Estimates from a network trained on simulations.

With ML-r2SCAN with HSE06 band edges, we obtain for interstitial hydrogen in hafnium molybdate (HfMo2O8) (space group C2/c) (remark: further charges may be stable) a (1+/0) charge transition level above the VBM of 3.32 eV.
With ML-r²SCAN, we obtain for O in Ta at 650 K a ΔG_seg (bulk → GB) of -1.37 eV.